Estimated by a model fitted to DFT

Compound & Method & Work of separation per unit area [J/m2] \\
\hline
cubic LuMg (100) on a hexagonal ZrNi3 (0001) substrate & ML-r2SCAN+rVV10 & 3.42 \\